Approximate values: calculated results with some random noise added.

Using approximate r2SCAN+rVV10, we find that the work of separation for a Sr2NBr(10-14) (R-3m)/BaB2Se6(001) (Cmce) stack is 0.5 J/m².
For interstitial Ta (Ta_i) diffusion in orthorhombic Si2N2O (q = +2, unpaired electrons: 3), the approximate HSE migration barrier (along [0 0 1]) is about 1.31 eV.
Next is the Ni–vacancy pair moving on the Ta sublattice in bcc Ta, where approximate r²SCAN puts the solute-vacancy binding energy (positive if they attract) at about 0.33 eV.
Based on approximate PBE0, the transition level above valence band (+2/+1) for Cu on Zn's site next to Sn on Zn's site in wurtzite ZnO (P63mc) is estimated at 2.1 eV.
The binding energy (positive if they attract) (Fermi level at the valence band's top) that approximate HSE assigns to the P_Ge–P_Ge complex in zinc-blende Si0.5Ge0.5 (F-43m, an ordered alloy) (remark: P_Ge–P_Ge can rearrange into a lower defect) is about 0.20 eV.
The entry for Sc on Mg's site next to interstitial H in MgO (Fm-3m) records the approximate r²SCAN transition level above valence band (+2/0) as about 2.71 eV.
What does approximate r2SCAN+rVV10 with HSE06 band edges give for the conduction offset (film less substrate) of a film of CaHCl(001) (P4/nmm) on KLaO2(10-14) (R-3m)? -2.48 eV.
Entry for Ge in the Ag matrix (T = 700 K): approximate r²SCAN free energy of segregation to grain boundaries = about 0.0 eV.
For reference, the approximate HSE binding energy (positive if they attract) (between neutral defects) for Ge on Si's site next to Zn on Si's site in diamond cubic Si (Fd-3m) is 0.05 eV.
In this work, the binding energy (positive if they attract) (Ca_Al(0) + v_N(+1) → Ca_Al–v_N(+1)) for the Vac_N–Ca_Al complex in 2H-AlN at the approximate r²SCAN level is about 2.5 eV.
Note on a Cu6Sn5(100) (C2/c)/KTaO3(110) (Pm-3m) stack (remark: this method failed a lab check: work of separation): work of separation with approximate r2SCAN+rVV10 is 0.4 J/m².
